Estimates, from a fitted model

Columns: ML-estimated band-gap energy [eV]; ML-estimated atomic volume [Å³]; ML-estimated high-frequency dielectric constant
NiGa$_{4}$Se$_{7}$, 1.86 24 7.1
BaZrTl2S4, 1.98 27 6.8
BaAsO$_{3}$, 4.25 16.9 3.40
Sc$_{2}$SeS$_{5}$, 1.79 20 6.7
In$_{4}$Sr$_{5}$Te$_{4}$O$_{7}$, 1.86 22 5.7
Sb2PbS4, 1.54 25 11.4
Ti(GeO2)2, 1.77 13.7 5.6
Li0.28Zn0.8Ge1.2Al0.72N3, 3.70 11.3 4.60